Surrogate-model predictions

formula & theory & remark & interfacial work of separation [J/m^2] \\
\hline
orthorhombic LaScO3(100)/tetragonal PbTiO3(100) & estimated r2SCAN+rVV10 & - & 1.94 \\
P21/c Pd7Se2(001) on Fm-3m CoSi2(110) & estimated r2SCAN+rVV10 & - & 3.02 \\
cubic Ir(100)/cubic Na3OCl(110) & estimated r2SCAN+rVV10 & this method failed a lab check: work of separation & 0.76 \\
cubic Ir(111)/hexagonal NdGa2(10-11) & estimated r2SCAN+rVV10 & - & 3.93 \\
cubic TiW(111) [bcc (111)]/cubic Co2MnSi(111) & estimated r2SCAN+rVV10 & - & 5.03 \\
P6/mmm TiB2(0001) on R-3m TlSbTe2(0001) & estimated r2SCAN+rVV10 & this method failed a lab check: work of separation & 2.03 \\
cubic Pb(111)/cubic CsPbF3(100) & estimated r2SCAN+rVV10 & this method failed a lab check: work of separation & 0.35 \\
hexagonal MoP(0001)/tetragonal CuInS2(101) & estimated r2SCAN+rVV10 & this method failed a lab check: work of separation & 3.25 \\
Pnma IrSi(101) on I41/a SrZnF4(101) & estimated r2SCAN+rVV10 & this method failed a lab check: work of separation & 1.35 \\
I4/m Ti4O5(100) on P4/mmm TaRu(110) & estimated r2SCAN+rVV10 & - & 3.78 \\
orthorhombic ZrSi2(010)/cubic LuS(100) & estimated r2SCAN+rVV10 & - & 3.28 \\
Fm-3m YSb(100) on R-3c Fe2O3(0001) & estimated r2SCAN+rVV10 & this method failed a lab check: work of separation & 2.07 \\